ML-r2SCAN+rVV10 with HSE06 band edges gives Fm-3m BaF2(111) on P-3m1 Sm2O2Se(01-11) (remark: 4f levels left out) a barrier height for electrons going from Sm₂O₂Se to BaF₂ of 1.07 eV.